About these data: all values are estimated by a machine-learned model of the named method and are neither calculated nor measured. Some random noise has been added.

This section concerns the CuPd (110)-on-PbF2 (111) interface carrying Ti impurities at 1.2e15 cm⁻² (remark: this method failed a lab check: a work of adhesion's change between two substrates), whose interfacial work of separation (both surfaces relaxed, impurity retained by the one that binds it more strongly) in surrogate r2SCAN+rVV10 is 2.5 J/m².
Method: surrogate r2SCAN; property: relaxed separation energy per unit area; structure: the NiAl (110)/Y-terminated YB2 (11-21) interface with 9.1 atoms/nm² of Zr (remark: not checked against measurements); value: 2.5 J/m².
The surrogate r2SCAN functional places the relaxed work of separation for an interface holding F at 1.38 monolayer coverage between Pb (111) and Pb-terminated PbTiO3 (100) (remark: not checked against measurements) at about 0.1 J/m².
For Na (110)/LaAlO3 (11-20) with 3.7 atoms/nm² of N between film and substrate (remark: not checked against measurements), the relaxed separation energy per unit area at the surrogate r2SCAN level of theory is about 1.1 J/m².
For the solute segregation energy (energy with the dopant at its preferred interface site less that with it in the semiconductor) for an extra Al atom between lattice sites at an interface site in the a-Y2O3/Si (001) stack (remark: an idealized interface; a learned potential made the glass), the surrogate r2SCAN value is -3.61 eV.
For reference, the surrogate HSE06 pair binding energy for neutral pair from neutral constituents (isolated defects minus complex) for Ni on W's site next to Sb on S's site in 2H-WS2 (P63/mmc) is 0.9 eV.
The interfacial segregation energy (energy at the preferred interface site, taking the semiconductor interior as zero) for Ga occupying one Si site at the plane of contact between ErAs and Si (001) (remark: an idealized interface), according to surrogate r2SCAN, is -0.68 eV.
